Surrogate-model predictions

Compound	System	Theory	Result
alpha-quartz GeO2	nearest-neighbor pair of a N interstitial and a C atom occupying an O site	estimated HSE06	neutral binding energy 2.97 eV
silicon	I occupying one Si site paired with B on the Si sublattice at nearest-neighbour distance	estimated HSE06	pair binding energy for a Fermi level at the valence band's top 1.28 eV